Estimated by a model fitted to DFT

polar orthorhombic HfO2 (Pca21), nearest-neighbor pair of P on the O site and Ca substituting for Hf
functional: ML-estimated HSE06
binding energy (positive if they attract) (Fermi level at the conduction band's bottom): -0.41 eV

4H-SiC, nearest-neighbour configuration of As occupying one C site and Ge substituting for Si
functional: surrogate HSE06
charge-conserving binding energy for As_C(+1) + Ge_Si(0) → As_C–Ge_Si(+1): -0.09 eV

wurtzite GaN (P63mc), complex of a single Be atom replacing Ga and substitutional P on the Ga site at nearest-neighbour separation
functional: surrogate HSE06
binding energy (positive if they attract) (Fermi level at the valence band's top): 0.6 eV